Compound; Symmetry; Functional; Remark; Estimated band gap [eV]
InCuHg₂Ge₂Se₂; #5; ML-HSE06+D3; -; 0.03
Ta₄Mo₃; #139; ML-HSE06 hybrid DFT; -; 0.00
LiMg₂GaS₄; #121; ML-HSE06 hybrid DFT; -; 4.30
BiGeSe2I; C2/m; ML-HSE06 hybrid DFT; -; 1.21
CdGaAgHgTe5; Cc; ML-HSE06 hybrid DFT; -; 1.00
Ca₃Mn₃Pd₄Se₆S₆; #115; ML-HSE06 hybrid DFT; -; 0.00
Cs₂Ce(BiO₃)₂; #166; ML-HSE06 hybrid DFT; -; 3.28
TlGdW2O8; I-4; ML-HSE06 hybrid DFT; -; 3.86
Sr(NH3)2Br2; C2/m; ML-HSE06 hybrid DFT; -; 5.58
Pr3Hf2FeSn2Pt5; C2/m; ML-HSE06 hybrid DFT; 4f levels left out; 0.00
NaBaAlF₆; #163; ML-HSE06 hybrid DFT; -; 9.23
La₃SrIn₂O₉; #164; ML-HSE06 hybrid DFT; -; 0.00
K₂Co₂O₅; #63; ML-HSE06 hybrid DFT; -; 2.71
Sr₃Ca₂CuTe₃O₁₅; #160; ML-HSE06 hybrid DFT; -; 2.69
Tl₂CuSbS₄; #82; ML-HSE06 hybrid DFT; -; 1.49
Y₂Mg₄Mn₂ZnO₁₃; #166; ML-HSE06 hybrid DFT; -; 0.37
Zn(BF₄)₂ (zinc tetrafluoroborate); #15; ML-HSE06 hybrid DFT; -; 9.28
SrSe (strontium selenide); #221; ML-HSE06 hybrid DFT; -; 2.00
CdTiO₃ (cadmium titanate); #12; ML-HSEsol; -; 4.28
Zn₃Mg₂Te₅; #5; ML-HSE06 hybrid DFT; -; 2.66
Ge7H8O; P21; ML-HSE06 hybrid DFT; -; 2.19
Tb₃In₃Si₇C₂O₁₉; #15; ML-HSE06 hybrid DFT; 4f levels left out; 4.24
Sr₆Ca₇H₂₆; #12; ML-HSE06 hybrid DFT; -; 3.38
Hf₂V₁₂Ga₄Hg₉O₄₆; #2; ML-HSE06 hybrid DFT; -; 2.71